Surrogate-model predictions

Calculations on Pm-3m TiIr3(110)/Pm-3m RuAl(100) with ML-estimated r²SCAN+rVV10 yield a work per unit area to separate the interface into two free surfaces of 5.05 J/m².

With ML-estimated r²SCAN+rVV10, we obtain for Pnma SrCaSi(001) on C2/c SnNb2O6(100) a work per unit area to separate the interface into two free surfaces of 1.54 J/m².

With ML-estimated r²SCAN+rVV10, we obtain for P63/mmc Tl(10-10) on F-43m ZnS(100) (remark: this method failed a lab check: work of separation) a work per unit area to separate the interface into two free surfaces of 0.6 J/m².

With ML-estimated r²SCAN+rVV10, we obtain for Fm-3m LuS(100)/Pnma Cr3C(011) a work per unit area to separate the interface into two free surfaces of 2.5 J/m².